Estimates, from a fitted model

# ML-estimated Debye temperature θ_D [K]; ML-estimated atomic volume [Å³ per atom]; ML-estimated bulk modulus B [GPa]; ML-estimated thermal conductivity [W m⁻¹ K⁻¹]; ML-estimated Vickers hardness [GPa]
HfPd₂In₀.₉₈Al₀.₀₂ = 230 17.28 146 9.9 3.80
NdFePO₀.₉F₀.₁ = 370 15.99 108 3.55 6.3
Al0.75Ga0.46Te2 = 200 31.4 29.7 1.47 2.49
EuP₃Au = 250 20.4 67 2.63 4.84
NiHfS₃ = 280 18.05 65 3.01 3.55
Ba0.63Sr0.37Pb3 = 130 32.4 34.6 10.7 0.93
GdGeAu₂ = 170 19.69 106 13.8 2.47
GdInGe₃ = 230 21.4 68 14.0 2.57
MnCo₂Si₂ = 510 11.94 181 17.2 9.9
YB₂W₃ = 410 13.97 246 20.4 17.7
LuNb6Sn6 = 350 20.8 125 5.2 4.96
Sc4Te6Ir7 = 220 20.4 109 3.71 4.80
CeBr2 = 160 32.5 20.9 1.45 1.20
Ge5PdTa = 330 17.05 124 12.0 5.6
CrGa0.5Si1.5 = 650 12.78 153 7.0 8.2
PInS2O8 [Pm] = 280 13.88 23.8 2.00 3.19